Neural-network predictions for materials that may not exist (not first-principles results)

BiCuPtS3 (P212121), N on S's site / ML-r²SCAN with HSE06 band edges (remark: further charges may be stable) / acceptor ionization energy (0/−) 0.0 eV